Values estimated by a neural network for possibly hypothetical materials

Q: What does ML-r2SCAN meta-GGA give for non-crystalline AlSiCaO<sub>x</sub>N<sub>y</sub> (Al:Si:Ca = 58:32:10, O:N = 50:50) (remark: a learned potential made the glass)?
A: The static dielectric constant is 9.